Compound; Symmetry; System; Theory; Remark; Result
V4Gd3Cs3O17; Cm, monoclinic; -; ML-r2SCAN meta-GGA; -; electronic permittivity 3.45
YMnAlGe2Ir; Pm; (001) surface; ML-r2SCAN meta-GGA; -; surface energy 1.31 J/m²
Rh4Fe2CrO12; P-1, triclinic; -; ML-r2SCAN meta-GGA; -; electron effective mass 6.0 electron masses
tetragonal tantalum dioxide (110)/tetragonal lutetium orthovanadate (100) interface; -; -; ML-r2SCAN+rVV10 with HSE06 band edges; this method failed a lab check; electron barrier 0.45 eV
F-43m NbFeSb(100) on I-42m Ag2ZnSnS4(001); -; -; ML-r2SCAN+rVV10 with HSE06 band edges; -; valence offset (film less substrate) 0.43 eV
YBi3O6; R-3, rhombohedral; -; ML-r2SCAN meta-GGA; -; static dielectric constant 31.7
VCsP2S7; C2, monoclinic; -; ML-r2SCAN meta-GGA; -; electronic permittivity 4.85
amorphous H55Si13N32 at 1.970 g/cm³; -; -; ML-r2SCAN+rVV10; a learned potential made the glass; Young's modulus 70 GPa
Pd18AlNb2C5; R-3m, rhombohedral; -; ML-r2SCAN meta-GGA; -; plasma frequency 2.76 eV
Al13.5Si12.4Lu11.6O62.5 glass; -; -; ML-r2SCAN meta-GGA; a learned potential made the glass; static dielectric constant 8.6
P2O5(0001) slab; P321, trigonal; -; ML-r2SCAN meta-GGA; -; ionization energy 9.53 eV
In0.5Al0.25Ga0.25As/InP on In0.6875Al0.3125As(001); -; -; ML-HSE06 + spin-orbit coupling; this method failed a lab check; hole barrier from the first layer into the second 0.30 eV
CuRhSi; P4/nmm, tetragonal; -; ML-r2SCAN meta-GGA; -; plasma frequency 3.78 eV
ZnBa3Mg; Cmcm, orthorhombic; -; ML-r2SCAN+rVV10; -; shear modulus 9.9 GPa
CsGaO2; Fd-3m; (110) surface; ML-r2SCAN meta-GGA; -; surface energy 0.89 J/m²
largely disordered Lu3Nb electrode on a-Al2O3; -; -; ML-r2SCAN meta-GGA; "a learned potential made the glass; this method failed a lab check"; effective work function 3.31 eV
junction between MgS0.4375Se0.4375Te0.125 and In0.9375Al0.0625As on InP(001); -; -; ML-HSE06 + spin-orbit coupling; this method failed a lab check; hole barrier from the first layer into the second -1.52 eV
rhombohedral trinickel diselenide (10-11) deposited on ferroelectric orthorhombic hafnium oxide (110); -; -; ML-r2SCAN+rVV10; this method failed a lab check; work of separation 0.93 J/m²
Ba7Ge2NbN9; P21/m, monoclinic; neutral barium vacancy defect, Ba-rich; ML-r2SCAN meta-GGA; -; formation energy 4.37 eV
gallium antimonide (100) with an erbium dihydride overlayer; -; -; ML-r2SCAN meta-GGA; -; interface energy 0.23 J/m²
O-terminated diamond (111) with a Pd2As overlayer; -; -; ML-r2SCAN with HSE06 band edges; this method failed a lab check; electron barrier 3.95 eV
Al13.1Si12.4Zr9.9O64.5 glass; -; -; ML-r2SCAN+rVV10; a learned potential made the glass; Young's modulus 104 GPa
Sc2CsF7; Cmmm, orthorhombic; -; ML-r2SCAN meta-GGA; -; electron effective mass 2.30 electron masses
KAgBaBr4; P21/m; -; ML-r2SCAN+rVV10; -; hole mass 1.46 m_e